{"compound": "Al2VF9", "space_group": "P-3m1", "method": "ML-r2SCAN+U and HSE06", "ε∞": 2.0}
{"compound": "orthorhombic Sc6UO12", "space_group": "#42", "method": "ML-DFT-HSE06", "ε∞": 4.2}
{"compound": "TiP2S7", "space_group": "Fddd", "method": "ML-r2SCAN and r2SCAN+rVV10", "ε∞": 6.3}
{"compound": "monoclinic SrHfBe4H4N6", "space_group": "#14", "method": "ML-DFT-HSE06", "ε∞": 4.1}
{"compound": "monoclinic B2Te2O9", "space_group": "#5", "method": "ML-r2SCAN and r2SCAN+rVV10", "ε∞": 3.5}
{"compound": "Ag3SnTe3", "space_group": "P21/c", "method": "ML-DFT-r2SCAN", "ε_elec from r2SCAN": 13}
{"compound": "In3Al2As5", "space_group": "C2", "method": "ML-HSEsol", "ε∞": 10}
{"compound": "monoclinic Y2InNiO6", "space_group": "#14", "method": "ML-DFT-HSE06", "ε∞": 5.0}
{"compound": "trigonal CaBe2As2", "space_group": "#164", "method": "ML-DFT-HSE06", "ε∞": 9}
{"compound": "monoclinic Cu2ScO4", "space_group": "#15", "method": "ML-r2SCAN and HSE06", "ε∞": 6.6}
{"compound": "tetragonal ordered Mg0.75Zn0.25Te0.125Se0.25S0.625", "space_group": "#115", "method": "ML-DFT-r2SCAN", "ε_elec from r2SCAN": 4.5}
{"compound": "cubic TmSc3O6", "space_group": "#206", "method": "ML-PBE0", "ε∞": 3.8}